## amorphous Ge40Si42Te18
ML-r2SCAN+rVV10 results
remark: a learned potential made the glass
Young modulus: 70 GPa

## β-Al₀.₅In₀.₂₅Ga₁.₂₅O₃/β-(AlₓGa₁₋ₓ)₂O₃ (x = 0.25) heterojunction (substrate: β-AlGaO₃(010))
an ML model of a dielectric-dependent hybrid+SOC results
remark: this method failed a lab check
VBO (β-Al₀.₅In₀.₂₅Ga₁.₂₅O₃ − β-Al₀.₅Ga₁.₅O₃): 0.08 eV